| Compound | Symmetry | System | Method | Total energy change on exchanging the positions of two nearby atoms [eV] |
|---|---|---|---|---|
| Y5ScWO12 | P21/m | Y and W on each other's sites, charge: 0 | ML-r²SCAN | 1.95 |
| orthorhombic Ca₅Zr₅O₁₇ (calcium zirconium oxide) | Pnnm | paired Zr-on-Ca and Ca-on-Zr antisites, charge: 0 | ML-r²SCAN | 0.86 |
| YAgUS4 | Imma | U and S on each other's sites, charge: 0 | ML-r²SCAN | 6.95 |
| Sc4GaN5 | I4/m | Sc and Ga on each other's sites, charge: 0 | ML-r²SCAN | -0.28 |
| orthorhombic calcium scandium oxide | Imma | paired Sc-on-Ca and Ca-on-Sc antisites, charge: 0 | ML-r²SCAN | 0.10 |
| tetragonal intermetallic Sc₂Ni₂Al | P4/mbm | paired Sc-on-Al and Al-on-Sc antisites, charge: 0 | ML-r²SCAN | 1.17 |
| Ag3AsSe4 | Pmn21 | Ag and As on each other's sites, charge: 0 | ML-r²SCAN | 2.11 |
| orthorhombic Nb₃O₂Cl₅ | Pnnm | paired Nb-on-Cl and Cl-on-Nb antisites, charge: 0 | ML-r²SCAN | 6.26 |
| monoclinic C₁₃H₂₂O₃ | P2₁ | paired C-on-H and H-on-C antisites, charge: 0 | ML-r²SCAN | 1.15 |
| orthorhombic Hg₂GeO₄ | Pna2₁ | paired Ge-on-Hg and Hg-on-Ge antisites, charge: 0 | ML-r²SCAN | 2.24 |
| tetragonal Zn₄Se₃S | I-42m | paired Zn-on-S and S-on-Zn antisites, charge: 0 | ML-r²SCAN | 6.24 |
| trigonal Sc₂ZrC₂ (scandium zirconium carbide) | P-3m1 | paired C-on-Zr and Zr-on-C antisites, charge: 0 | ML-r²SCAN | 10.08 |
| C2H6BaAs8O4 | Pna21 | As and O on each other's sites, charge: 0 | ML-r²SCAN+rVV10 | 2.95 |
| hexagonal WMoSe₄ (tungsten molybdenum selenide) | P-6m2 | paired Mo-on-W and W-on-Mo antisites, charge: 0 | ML-r²SCAN+rVV10 | -0.04 |
| monoclinic Ca₇Ge₂TaN₉ | P2₁/m | paired Ge-on-Ta and Ta-on-Ge antisites, charge: 0 | ML-r²SCAN | 1.62 |
| orthorhombic ZnZrWO₆ (zinc zirconium tungsten oxide) | Pbcn | paired Zr-on-Zn and Zn-on-Zr antisites, charge: 0 | ML-r²SCAN | 0.67 |
| cubic dicalcium silicide | - | paired Ca-on-Si and Si-on-Ca antisites, charge: 0 | ML-r²SCAN | 5.14 |
| tetragonal Bi₂Sc₄O₉ (bismuth scandium oxide) | P-4 | paired Sc-on-Bi and Bi-on-Sc antisites, charge: 0 | ML-r²SCAN | 1.21 |
| rhombohedral BiSbS₃ | R3m | paired Bi-on-Sb and Sb-on-Bi antisites, charge: 0 | ML-r²SCAN+rVV10 | -0.22 |
| orthorhombic HfZr₃C₂ (hafnium zirconium carbide) | Pmn2₁ | paired Hf-on-Zr and Zr-on-Hf antisites, charge: 0 | ML-r²SCAN | 0.01 |
| Ni2Ru4Sn2As | I4/mmm | Ni and Ru on each other's sites, charge: 0 | ML-r²SCAN | -0.11 |
| monoclinic V₃Se₂S₂ | C2/m | paired Se-on-S and S-on-Se antisites, charge: 0 | ML-r²SCAN+rVV10 | 0.22 |
| tetragonal Co₅N₂P | I4/mcm | paired N-on-Co and Co-on-N antisites, charge: 0 | ML-r²SCAN | 4.28 |
| hexagonal intermetallic YSc₅ | P-62m | paired Y-on-Sc and Sc-on-Y antisites, charge: 0 | ML-r²SCAN | 0.14 |
| triclinic Ca₂CrN₃ (calcium chromium nitride) | P-1 | paired Cr-on-N and N-on-Cr antisites, charge: 0 | ML-r²SCAN | 6.43 |
| hexagonal SrAgP (strontium silver phosphide) | P-62m | paired Ag-on-Sr and Sr-on-Ag antisites, charge: 0 | ML-r²SCAN | 2.42 |
| Ag2ZnSnTe4 | Cm | Ag and Zn on each other's sites, charge: 0 | ML-r²SCAN | 0.00 |
| monoclinic V₂N₃ (vanadium nitride) | C2/m | paired V-on-N and N-on-V antisites, charge: 0 | ML-r²SCAN+rVV10 | 5.91 |
| orthorhombic intermetallic AlNiSn | Pnma | paired Ni-on-Sn and Sn-on-Ni antisites, charge: 0 | ML-r²SCAN | 2.33 |
| hexagonal KSnP (potassium tin phosphide) | P6₃mc | paired P-on-Sn and Sn-on-P antisites, charge: 0 | ML-r²SCAN+rVV10 | 1.18 |
| Zr2CN | P4/mmm | C and N on each other's sites, charge: 0 | ML-r²SCAN | -0.01 |
| orthorhombic PbSbO₂Br | Cmcm | paired Br-on-Pb and Pb-on-Br antisites, charge: 0 | ML-r²SCAN | 4.19 |